{"formula": "CuAsGa4S8", "sg": "P-42m", "case": "at 300 K", "xc": "ML-r2SCAN+rVV10", "tunnelling percent of conductivity": 3}
{"formula": "tetragonal CoZn2GaTe4", "sg": "I-42m, No. 121", "case": "at 300 K", "xc": "ML-r2SCAN+rVV10", "tunnelling percent of conductivity": 1}
{"formula": "tetragonal ordered Na1.5K0.5S", "sg": "P-4m2, No. 115", "case": "at 300 K", "xc": "ML-r2SCAN+rVV10", "tunnelling percent of conductivity": 6}
{"formula": "monoclinic RbAl5Se8", "sg": "C2/m, No. 12", "case": "at 300 K", "xc": "ML-r2SCAN meta-GGA", "tunnelling percent of conductivity": 26}